Estimates from a network trained on simulations for known or invented materials (not calculations)

Compound, Theory, Remark, Work of separation [J m-2]
CuAu(101) on B-ended MgB2(10−14) (aluminium diboride structure), ML-r²SCAN+rVV10, this method failed a lab check, 2.26
Fe(110) on top of Ti-ended Ti₃AlC₂(0001) (312 MAX structure), ML-r²SCAN+rVV10, this method failed a lab check, 4.70
CoAl(110) on top of CaSnO₃(001) (orthorhombic perovskite structure), ML-r²SCAN+rVV10, this method failed a lab check, 2.31
Cd(0001) on top of Sc-ended ScB₂(0001) (aluminium diboride structure), ML-r²SCAN+rVV10, this method failed a lab check, 2.29
CuPd(110) on top of BeO(101̄0) (wurtzite structure), ML-r²SCAN+rVV10, this method failed a lab check, 0.88
Ca(111) on TaN-ended TaN(11−21) (ε-TaN structure), ML-r²SCAN+rVV10, this method failed a lab check, 2.11
Mg(0001) on top of ScB₂(101̄1) (aluminium diboride structure), ML-r²SCAN+rVV10, this method failed a lab check, 1.84
Co(0001) on Mo2C(111) (ζ-Fe2N structure), ML-r²SCAN+rVV10, this method failed a lab check, 3.70